A fitted model's guesses for possibly hypothetical materials:

[ML-r2SCAN with HSE06 band edges] ZnBeSe2 [I-42d], Se-on-Zn antisite (Se_{Zn}) (remark: further charges may be stable): (1+/0) defect level above the top of the valence band = 0.74 eV
[ML-DFT-r2SCAN] Nb4BaSi [P-6], (11-20) slab: work function Φ = 2.79 eV